| crystal | symmetry | system | functional | tensile surface stress averaged over directions [N/m] |
|---|---|---|---|---|
| SrCaSe2 | R-3m | (10-14) surface | ML-r²SCAN+rVV10 | 0.8 |
| LaScAl3Ag | P4/mmm | (101) surface | ML-DFT (r2SCAN) | 1.0 |